Task: estimate the ML-HSE06 result for orthorhombic KSr2Cd2Sb3 (No. 62).
Answer: estimated band gap 0.73 eV

Task: estimate the ML-HSE06 result for Ag2IrBr6 (P-31m).
Answer: estimated band gap 0.00 eV

Task: estimate the ML-HSE06 result for rhombohedral barium hexafluorostannate (BaSnF6) (No. 148).
Answer: estimated band gap 7.82 eV

Q: What does ML-HSE06 give for tetragonal AgHg2ScSe4 (No. 121)?
A: The estimated band gap is 1.28 eV.

Q: What does ML-HSE06 give for trigonal Ag2Ti2SbO6 (No. 156)?
A: The estimated band gap is 0.00 eV.

Q: What does ML-HSE06 give for rhombohedral BaNi2P2O8 (No. 148)?
A: The estimated band gap is 5.57 eV.

Q: What does ML-HSE06 give for rhombohedral dithallium trioxide (Tl2O3) (No. 167)?
A: The estimated band gap is 0.17 eV.

Task: estimate the ML-HSE06 result for Ag15Na2Al15O32 (C2/m).
Answer: estimated band gap 2.17 eV

Q: What does ML-HSE06 give for rhombohedral Cs3Y3HfS8 (No. 166)?
A: The estimated band gap is 2.83 eV.

Task: estimate the ML-HSE06 result for tetragonal CuInAl2Se4 (No. 82).
Answer: estimated band gap 1.88 eV

Task: estimate the ML-HSE06 result for tetragonal BiPSe5O2 (No. 88).
Answer: estimated band gap 2.11 eV

Q: What does ML-HSE06 give for Ba6Sr6ZnSi3Te7 (P21)?
A: The estimated band gap is 1.00 eV.

Q: What does ML-HSE06 give for V7Ag2PdS9 (P-1)?
A: The estimated band gap is 0.62 eV.

Q: What does ML-DD-RSH-CAM with spin-orbit coupling give for tetragonal NaSrCdInSe4 (No. 82)?
A: The estimated band gap is 2.76 eV.

Q: What does ML-HSE06 give for tetragonal Ag2VS4 (No. 111)?
A: The estimated band gap is 0.00 eV.

Task: estimate the ML-HSE06 result for monoclinic Sr2BiUO6 (No. 14).
Answer: estimated band gap 3.32 eV

Task: estimate the ML-HSE06 result for rhombohedral KSr3NbO6 (No. 167).
Answer: estimated band gap 4.95 eV

Task: estimate the ML-DD-RSH-CAM result for orthorhombic Al5O6(FeO3) (No. 36).
Answer: estimated band gap 6.35 eV

Task: estimate the ML-HSE06 result for monoclinic N8H10 (No. 14).
Answer: estimated band gap 5.74 eV

Task: estimate the ML-HSE06 result for monoclinic K2Li2ThSe4 (No. 12).
Answer: estimated band gap 2.97 eV

Task: estimate the ML-HSE06 result for monoclinic K5Cd3Cu2Ni3Cl24 (No. 5).
Answer: estimated band gap 0.97 eV

Task: estimate the ML-HSE06 result for monoclinic Sr2ZnAsP (No. 11).
Answer: estimated band gap 1.26 eV

Task: estimate the ML-HSE06 result for tetragonal TiCuSn2PO6 (No. 123).
Answer: estimated band gap 1.31 eV

Q: What does ML-DD-r²SCANH with spin-orbit coupling give for LaGdO2(O2) (Cm)?
A: The estimated band gap is 6.41 eV.